Machine-learning estimates for materials that may not exist (not simulated directly):

La4H10BrNO3 (space group P21) | ML-r2SCAN+rVV10 shifted to the HSE06 gap | predicted absorption edge offset above E_g: 0.18 eV
ThY2SrTe6 (space group C2/m, No. 12) | ML-r2SCAN+rVV10 shifted to the HSE06 gap | predicted absorption edge offset above E_g: 0.67 eV